Surrogate-model predictions

Cmcm NbB (010) grown on R3̄c Ga₂O₃ (101̄1) | ML-predicted r2SCAN+rVV10 (remark: this method failed a lab check: work of separation) | work of separation per unit area: 3.07 J m-2
P3̄m1 ZrTe₂ (0001) grown on Fm3̄m Co₂FeAl (111) | ML-predicted r2SCAN+rVV10 | work of separation per unit area: 2.18 J m-2
Pnma FeB(001) on R-3 ZnPtF6(01-12) | ML-predicted r2SCAN+rVV10 (remark: this method failed a lab check: work of separation) | work of separation per unit area: 1.67 J m-2
I-42d AgInS2(110) on F-43m BeTe(110) | ML-predicted r2SCAN+rVV10 | work of separation per unit area: 1.27 J m-2
Fm-3m Pt(100) on Cc Cu2SiSe3(010) | ML-predicted r2SCAN+rVV10 (remark: this method failed a lab check: work of separation) | work of separation per unit area: 2.54 J m-2
Fm3̄m KF (100) grown on I4/mmm Ba₂SnO₄ (001) | ML-predicted r2SCAN+rVV10 | work of separation per unit area: 0.36 J m-2
R3̄m Bi (0001) grown on R3̄ YI₃ (0001) | ML-predicted r2SCAN+rVV10 (remark: this method failed a lab check: work of separation) | work of separation per unit area: 0.27 J m-2
Fd3̄m ScNi₂ (110) grown on Fm3̄m Ag (110) | ML-predicted r2SCAN+rVV10 | work of separation per unit area: 3.22 J m-2
P4/mmm FeNi (100) grown on Pm3̄m Ni₃Si (100) | ML-predicted r2SCAN+rVV10 | work of separation per unit area: 5.04 J m-2
P3̄m1 MgAl₂C₂ (0001) grown on Fm3̄m CeO₂ (111) | ML-predicted r2SCAN+rVV10 | work of separation per unit area: 1.48 J m-2
Fm3̄m ThSe (100) grown on P2₁/m Pt₆Si₅ (001) | ML-predicted r2SCAN+rVV10 | work of separation per unit area: 2.74 J m-2
I4₁/amd ThCl₄ (101) grown on Pm3̄m SrZrO₃ (110) | ML-predicted r2SCAN+rVV10 | work of separation per unit area: 1.2 J m-2
Pm3̄n Nb₃Te (110) grown on I4̄ Cu₂ZnSnS₄ (100) | ML-predicted r2SCAN+rVV10 (remark: this method failed a lab check: work of separation) | work of separation per unit area: 3.66 J m-2
Fm3̄m Rh (100) grown on R3̄ BaSnF₆ (011̄2) | ML-predicted r2SCAN+rVV10 (remark: this method failed a lab check: work of separation) | work of separation per unit area: 0.58 J m-2
Fm3̄m Cu (100) grown on Pm3̄m YbHg (100) | ML-predicted r2SCAN+rVV10 | work of separation per unit area: 2.6 J m-2
C2/m CuAl (112̄) grown on I4/mmm In (001) | ML-predicted r2SCAN+rVV10 | work of separation per unit area: 1.69 J m-2